# Learned estimates of DFT results for possibly hypothetical materials (not calculations)

We ran ML-HSE06 on magnesium titanium trioxide (Amm2, No. 38) and found that its electronic polarisability is 6.8 Å³ per formula unit.
We ran ML-HSE06 on Bi2HgO4 (C2/m) and found that its electronic polarisability is 16.7 Å³ per formula unit.
We ran ML-HSE06 on PdHg2K2Cl8 (P1, No. 1) and found that its electronic polarisability is 34.4 Å³ per formula unit.
When Ba3Zn3TeO14As2 (P321, No. 150) is calculated with ML-r2SCAN, the electronic polarisability is 35.3 Å³ per formula unit.
We ran ML-HSE06 on InZnRbF6 (P-31c, No. 163) and found that its electronic polarisability is 9.0 Å³ per formula unit.
We ran ML-r2SCAN+U and HSE06 on MoN2F5 (Immm, No. 71) and found that its electronic polarisability is 9.1 Å³ per formula unit.
When YSiTe3 (R-3) is calculated with ML-HSE06, the electronic polarisability is 28.0 Å³ per formula unit.
When Rb2Li3FeO4 (P21/c) is calculated with ML-r2SCAN+U and HSE06, the electronic polarisability is 12.9 Å³ per formula unit.
We ran ML-r2SCAN+rVV10 and HSE06 on FeH6As3O6 (R-3, No. 148) and found that its electronic polarisability is 18.8 Å³ per formula unit.
When Hg3CdV6P2O24 (P-1, No. 2) is calculated with ML-HSE06, the electronic polarisability is 50.3 Å³ per formula unit.
When NaLaS2 (R-3m) is calculated with ML-HSE06, the electronic polarisability is 13.2 Å³ per formula unit.
When Mg3BaS4 (P6_3/mmc, No. 194) is calculated with ML-HSE06, the electronic polarisability is 22.0 Å³ per formula unit.
We ran ML-r2SCAN on SrHf2O5 (Pca21) and found that its electronic polarisability is 13.0 Å³ per formula unit.
We ran ML-r2SCAN+U and HSE06 on MnSeP4O12 (C2/c, No. 15) and found that its electronic polarisability is 20.4 Å³ per formula unit.
When As2BaFeO6 (R3, No. 146) is calculated with ML-HSE06, the electronic polarisability is 16.6 Å³ per formula unit.
We ran ML-r2SCAN+U and HSE06 on HgDy2BaO5 (P2_1/m, No. 11) and found that its electronic polarisability is 17.5 Å³ per formula unit.
When dirubidium tungstate (R-3, No. 148) is calculated with ML-HSE06, the electronic polarisability is 11.6 Å³ per formula unit.
When Si3H8ClBr2 (Fdd2, No. 43) is calculated with ML-r2SCAN and r2SCAN+rVV10, the electronic polarisability is 22.5 Å³ per formula unit.
We ran ML-r2SCAN on magnesium gallium sulfide (I-4, No. 82) and found that its electronic polarisability is 21.1 Å³ per formula unit.
We ran ML-HSE06 on K2CsSiF7 (P4/mbm, No. 127) and found that its electronic polarisability is 10.3 Å³ per formula unit.
We ran ML-HSE06 on calcium diazide (Fddd, No. 70) and found that its electronic polarisability is 8.9 Å³ per formula unit.
We ran ML-HSE06 on SrBa5S6 (C2/m, No. 12) and found that its electronic polarisability is 48.2 Å³ per formula unit.
When Ba2TiF8 (C2/m) is calculated with ML-HSE06, the electronic polarisability is 13.0 Å³ per formula unit.
When Ga2PdI7Cl (C2/c) is calculated with ML-HSE06, the electronic polarisability is 55.8 Å³ per formula unit.
We ran ML-HSE06 on Hg2GeSiN4 (I-4, No. 82) and found that its electronic polarisability is 15.3 Å³ per formula unit.
When BeCa2AsP (Cmc2_1, No. 36) is calculated with ML-HSE06, the electronic polarisability is 17.1 Å³ per formula unit.
When CeSi6SnO16 (Pmmn, No. 59) is calculated with ML-HSE06, the electronic polarisability is 29.0 Å³ per formula unit.
We ran ML-HSE06 on zinc metatitanate (R3c, No. 161) and found that its electronic polarisability is 7.1 Å³ per formula unit.
We ran ML-r2SCAN and r2SCAN+rVV10 on GaIn7As8 (F-43m, No. 216) and found that its electronic polarisability is 84 Å³ per formula unit.
We ran ML-HSE06 on nickel tungsten oxide (Imma, No. 74) and found that its electronic polarisability is 9.2 Å³ per formula unit.
When MgFrF3 (Pm-3m, No. 221) is calculated with ML-r2SCAN, the electronic polarisability is 5.95 Å³ per formula unit.
When Y3Ge6N11 (P4bm, No. 100) is calculated with ML-HSE06, the electronic polarisability is 37.2 Å³ per formula unit.